# Surrogate-model predictions for real and hypothetical materials (not calculations)

| formula | symmetry | system | method | remark | result |
|---|---|---|---|---|---|
| F-43m SiC (110) covered by Fm-3m KCl (100) | - | - | ML-r2SCAN+rVV10 with HSE06 band edges | - | VBO (KCl − SiC) -2.78 eV |
| NiNa$_4$SeO$_6$ | C2 | - | ML-HSE06 hybrid DFT | - | electronic dielectric constant 3.13 |
| ScBiS$_3$ | P2$_1$/m | Zr replacing Sc (Zr$_{\mathrm{Sc}}$), in the growth that favours it most | ML-r2SCAN+rVV10 with HSE06 band edges | further charges may be stable | defect formation enthalpy with the Fermi energy at midgap -0.10 eV |
| trinickel phosphide | Pm-3m | - | ML-r2SCAN meta-GGA | without LO-TO splitting | maximum zone-center phonon frequency (no LO-TO splitting) 350 1/cm |
| bilayer AgSe | - | - | ML-r2SCAN+rVV10 | this method failed a lab check | W$_{sep}$ 0.383 J m-2 |
| C$_5$H$_4$CuN$_3$O | Pnma | - | ML-r2SCAN+rVV10 | without LO-TO splitting | maximum zone-center phonon frequency (no LO-TO splitting) 3225 1/cm |
| Fm-3m TaN(100) on I4/mmm Ca4Sb2O(001) | - | - | ML-r2SCAN+rVV10 with HSE06 band edges | this method failed a lab check | barrier height Φ$_{Bn}$ 0.23 eV |
| SnPdMnO$_6$ | P-31c | - | ML-r2SCAN meta-GGA | - | m$_h$ 4.9 m_e |
| V$_2$Be$_2$O$_7$(010) surface | P-1 | - | an ML model of the study of adsorption in HSE06 (starting from r2SCAN's structures) | - | HSE06 adsorption energy of H -0.81 eV |
| GaAuCu$_2$Sc$_4$ | R-3m | - | ML-r2SCAN meta-GGA | - | compression modulus 99 GPa |
| HfSe | P4/nmm | - | ML-r2SCAN+D4 | - | shear modulus μ 46.5 GPa |
| 1L-α-In$_2$Se$_3$ (tetrahedral In down) supported on TiN (110) | - | - | ML-r2SCAN+rVV10 with HSE06 band edges | this method failed a lab check | barrier height Φ$_{Bn}$ 0.26 eV |
| PbGa2S4 | C2/m | - | ML-r2SCAN meta-GGA | - | shear modulus μ 18.0 GPa |
| Sc$_3$Si(10-12) surface | P6$_3$/mmc | - | ML-r2SCAN meta-GGA | - | surface formation energy 1.34 J m-2 |
| a-Si-Y-O-N (cation ratio Si:Y = 78:22, N/(N+O) = 0.5) | - | - | ML-r2SCAN with HSE06's shift | a learned potential made the glass; this method failed a lab check | predicted E$_{Tauc}$ 4.71 eV |
| MoWS$_4$ | P-6m2 | interstitial Li (Li$_{\mathrm{i}}$) | ML-HSE06 hybrid DFT | further charges may be stable | (+1/0) donor level above the valence band 1.27 eV |